{"formula": "Ac2Tl2S5F2", "sg": "P-1", "xc": "ML-r²SCAN+rVV10", "Poisson ratio": 0.335}
{"formula": "Sc2ZrPt2", "sg": "P-3m1", "xc": "ML-r²SCAN", "Poisson ratio": 0.337}
{"formula": "La2PdZn3", "sg": "Cm", "xc": "ML-r²SCAN", "Poisson ratio": 0.387}
{"formula": "In2SnAs3", "sg": "Cc", "xc": "ML-r²SCAN", "Poisson ratio": 0.356}
{"formula": "Ba2LaZn2Ga2", "sg": "R-3m", "xc": "ML-r²SCAN", "Poisson ratio": 0.286}
{"formula": "PbCo2Y2O8", "sg": "I4_1cd", "xc": "ML-r²SCAN+U", "Poisson ratio": 0.299}
{"formula": "NbMnNi6", "sg": "P4/mmm", "xc": "ML-r²SCAN", "Poisson ratio": 0.293}
{"formula": "TlB2O4Br", "sg": "P-1", "xc": "ML-r²SCAN+U", "Poisson ratio": 0.279}
{"formula": "GaYAl", "sg": "Pnma", "xc": "ML-r²SCAN", "Poisson ratio": 0.221}
{"formula": "Ca3BeTe4", "sg": "Cm", "xc": "ML-r²SCAN+rVV10", "Poisson ratio": 0.363}
{"formula": "Cd3SnTeSeS2", "sg": "P1", "xc": "ML-r²SCAN", "Poisson ratio": 0.361}
{"formula": "Ce3Pr5Fe12Co3Hg3", "sg": "Fmmm", "xc": "ML-r²SCAN", "Poisson ratio": 0.334}
{"formula": "MnTeO4", "sg": "P2_1/c", "xc": "ML-r²SCAN+U", "Poisson ratio": 0.275}
{"formula": "RbMn6SiN2", "sg": "P4/mmm", "xc": "ML-r²SCAN", "Poisson ratio": 0.198}
{"formula": "ZrNiPdZn", "sg": "Pmm2", "xc": "ML-r²SCAN", "Poisson ratio": 0.382}
{"formula": "NiPt2Cu2", "sg": "C2/m", "xc": "ML-r²SCAN", "Poisson ratio": 0.354}
{"formula": "Ta7Mo5Os4", "sg": "P-43m", "xc": "ML-r²SCAN", "Poisson ratio": 0.303}
{"formula": "AlZn2Fe3Ge", "sg": "Fmmm", "xc": "ML-r²SCAN", "Poisson ratio": 0.287}
{"formula": "Mg23Ge9PPt12Rh3", "sg": "C2/m", "xc": "ML-r²SCAN", "Poisson ratio": 0.300}
{"formula": "YPd2Al", "sg": "Fm-3m", "xc": "ML-r²SCAN", "Poisson ratio": 0.399}
{"formula": "LaYIn2Ni2Ru2O12", "sg": "P4/nmm", "xc": "ML-r²SCAN+U", "Poisson ratio": 0.316}
{"formula": "Nb8Fe3Ni3Mo2", "sg": "Fmmm", "xc": "ML-r²SCAN", "Poisson ratio": 0.339}
{"formula": "MgPdFeAu", "sg": "Pmmm", "xc": "ML-r²SCAN", "Poisson ratio": 0.330}
{"formula": "CuCo2O3", "sg": "Pca2_1", "xc": "ML-r²SCAN+U", "Poisson ratio": 0.389}